About these data: all values are estimated by a machine-learned model of the named method and are neither calculated nor measured. Some random noise has been added.

Within the surrogate hybrid DFT (HSE06) approximation, the neutral-pair binding energy for the nearest-neighbour configuration of the Se monovacancy and a single vanadium atom replacing W in ML WSe2 takes the value 0.96 eV.
[surrogate r2SCAN+rVV10] The relaxed separation work for AgMg(110)/Mg-terminated MgB2(0001) with 6.7 fluorine atoms per square nanometre between film and substrate (remark: this method has passed no lab check, and failed one on pairs that react) is about 1.2 J/m2.
Here the binding energy (isolated defects minus complex) for neutral pair from neutral constituents for H on O's site next to vanadium on Zr's site in monoclinic ZrO2 (P21/c) is given by surrogate hybrid DFT (HSE06) as about 2.25 eV.
Entry for a Sc–Y defect pair (Sc_Ga–Y_Ga) in 3C-GaP: surrogate hybrid DFT (HSE06) binding energy (positive if they attract) (between neutral defects) = 0.22 eV.
Method: surrogate hybrid DFT (HSE06); property: neutral-interstitial binding energy; structure: the dopant-decorated vacancy S3V in diamond-cubic germanium with the niobium interstitial attached; value: 2.19 eV.
In surrogate DFT (r2SCAN), the solute segregation energy (energy with the dopant at its preferred interface site less that with it in the semiconductor) associated with tin on the Ge sublattice at the plane of contact between Ga2O3 and Ge(100) (remark: an idealized interface; a learned potential made the glass) is -0.45 eV.
In the case of the V(P)-Sb(P) complex in 3C-GaP, the pair binding energy (energy cost of separating the pair) for neutral pair from neutral constituents from surrogate hybrid DFT (HSE06) is 0.68 eV.
In the surrogate DFT (r2SCAN) description of gallium on the Si sublattice at the buried interface of Co-covered SiGe(110) (remark: an idealized interface), the segregation energy per dopant atom is -0.19 eV.
The value we adopt for the surrogate hybrid DFT (HSE06) neutral-interstitial binding energy of the Ru_i defect bound to the vacancy-centred Al2V cluster in diamond cubic elemental silicon is 2.8 eV.
For sulfur on a host lattice site where Pt (fcc) meets Ge(100) (remark: an idealized interface), the best-site segregation energy (interface minus semiconductor interior) expected from surrogate DFT (r2SCAN) is -1.9 eV.
We report the surrogate DFT (r2SCAN) best-site segregation energy (interface minus semiconductor interior) for the cobalt interstitial located at the Si(100)/NbCo2Ga boundary (remark: an idealized interface) as -2.1 eV.
For the solute segregation energy (energy with the dopant at its preferred interface site less that with it in the semiconductor) of selenium occupying one Si site at the buried interface of La-covered SiGe(110) (remark: an idealized interface), surrogate DFT (r2SCAN) yields about -3.7 eV.
Within the surrogate DFT (r2SCAN) approximation, the best-site segregation energy (interface minus semiconductor interior) for the NbAu2/Si(100) interface with a single copper interstitial (remark: an idealized interface) takes the value -1.2 eV.
Going by surrogate DFT (r2SCAN), the solute segregation energy (energy with the dopant at its preferred interface site less that with it in the semiconductor) for a substitutional aluminum atom at the interface that Si(110) forms with Zr5Ge3 (Mn5Si3 type) (remark: an idealized interface) should be -1.3 eV.
Question: For the Co–Ru complex (Co_Ge–Ru_i) in rutile GeO2, what is the pairing energy (neutral pair from neutral constituents, positive means attraction) in surrogate hybrid DFT (HSE06)? Answer: 3.8 eV.
The surrogate hybrid DFT (HSE06) functional places the stepwise interstitial binding energy for the dopant-decorated vacancy GeV in Si (silicon) with a single aluminum interstitial attached (remark: all defects neutral) at 6.1 eV.
For the E<sub>b</sub> (neutral defects, > 0 is attractive) for a defect pair of strontium replacing gallium and carbon replacing oxygen in monoclinic gallia, the surrogate hybrid DFT (HSE06) value is 0.89 eV.
For Si on Sc's site next to vanadium on Sc's site in cubic Sc2O3 (Ia-3), surrogate hybrid DFT (HSE06) gives the complex binding energy (energy released on pairing) for neutral pair from neutral constituents as 0.4 eV.
